Estimated by a model fitted to DFT

We ran ML-predicted r2SCAN+rVV10 on the Cu3Sn (100)/TbMg (110) interface and found that its work of separation is 2.22 J/m².

When P4132 Nb3Al2C(110) on Fm-3m GeTe(110) is calculated with ML-predicted r2SCAN+rVV10 (remark: this method failed a lab check: work of separation), the work of separation is 2.07 J/m².

We ran ML-predicted r2SCAN+rVV10 on the TbHg (111)/CaCd2As2 (0001) interface (remark: this method failed a lab check: work of separation) and found that its work of separation is 1.64 J/m².

When the Ga (001)/Ge (100) interface is calculated with ML-predicted r2SCAN+rVV10 (remark: this method failed a lab check: work of separation), the work of separation is 1.33 J/m².

When the NdSe (100)/Sb2TeSe2 (0001) interface is calculated with ML-predicted r2SCAN+rVV10 (remark: this method failed a lab check: work of separation), the work of separation is 0.74 J/m².

We ran ML-predicted r2SCAN+rVV10 on the CoGe (110)/HgIn (10-14) interface and found that its work of separation is 2.22 J/m².

When the YbHg (110)/Cu (110) interface is calculated with ML-predicted r2SCAN+rVV10, the work of separation is 2.75 J/m².

When P42/mnm SnO2(101) on R-3m KLaTe2(01-12) is calculated with ML-predicted r2SCAN+rVV10, the work of separation is 1.37 J/m².